Estimates, from a fitted model

Columns: ML-estimated elastic stiffness constant C12 [gigapascals]; ML-estimated average atomic volume [Å^3]; ML-estimated thermal conductivity [W/(m K)]; ML-estimated Debye temperature Θ_D [K]
Pm2 Se3 [Im3̄m]: 47.0, 25.4, 1.44, 248
Ge3 O14 Ti1 W2: 61, 13.48, 2.46, 398
Ti₀.₆₉V₀.₃₁ [Im3̄m]: 99, 16.38, 14.5, 278
Ta₀.₀₇₇₆Nb₀.₀₀₂₄Al₀.₈₈Ni₃.₀₄ [Pm3̄m]: 152, 11.44, 21.5, 462
Mg1 Mn2 Si4: 72, 13.85, 7.6, 607
Ti₀.₉₈Ba₀.₀₂B₁.₉₇: 56, 8.75, 100, 1180
antimony mononitride (SbN): 29.3, 16.86, 12.1, 305
Ti₀.₅Sc₀.₅: 58, 20.8, 20.0, 360
Te₀.₀₂WSe₁.₈₆₂S₀.₀₉₈: 46.4, 20.3, 19.0, 231
CdF₁.₉₄Cl₀.₀₆: 65, 13.31, 3.07, 316
Mn₀.₃V₀.₇: 112, 13.07, 27.5, 479
Ca3 Ge4: 30.8, 24.1, 9.0, 316
Co3 O1 [P6₃22]: 136, 10.52, 14.5, 394
B2 C1 Lu1 Ru2: 181, 11.76, 19.6, 362
EuS₀.₉₈Se₀.₀₂: 11.0, 26.6, 3.21, 271
BaTe0.92Se0.08: 12.7, 41.6, 3.05, 174